## amorphous Y82Al18 oxynitride with 50% N
ML-r2SCAN results
remark: a learned potential made the glass
ε(0): 19.8

## amorphous Sn59Ta28Hf8Zn5 oxide
ML-r2SCAN+rVV10 results
remark: a learned potential made the glass
per-atom formation energy: -2.28 eV/atom

## Ba3B2P4 (C2/c)
ML-HSE06 with spin-orbit coupling results
predicted Eg: 1.65 eV

## Ta3B2 (Cmmm), (011) surface plane
ML-r2SCAN results
work function φ: 4.41 eV

## amorphous B7Nb45Zr48
ML-r2SCAN results
remark: a learned potential made the glass; the modulus is about 15% above a fully relaxed glass's
elastic modulus: 79 GPa

## ZnTaAsO6 (P2/m)
ML-r2SCAN results
CBM effective mass: 0.67 m_0

## monolayer WSi2N4 on Cu(100)
ML-r2SCAN+rVV10 with HSE06 band edges results
remark: this method failed a lab check
Ec − EF at the interface: 0.69 eV

## Ga2(SeO3)3 (P63/m), (10-11) surface, from the bulk band edges
ML-HSE06 results
ionisation energy: 8.11 eV

## 1L GeS on a Bi(01-12) electrode
ML-r2SCAN+rVV10 with HSE06 band edges results
remark: this method failed a lab check
Ec − EF at the interface: 1.10 eV

## Ba(110)/CaO(110)
ML-r2SCAN+rVV10 with HSE06 band edges results
Ec − EF at the interface: 1.09 eV

## Lu(SeO3)F (P21/m), interstitial H
ML-HSE06 results
remark: further charges may be stable
(+1/0) CTL above the VBM: 2.89 eV

## BaMn4N3 (P4/mmm)
ML-r2SCAN results
K0: 84 GPa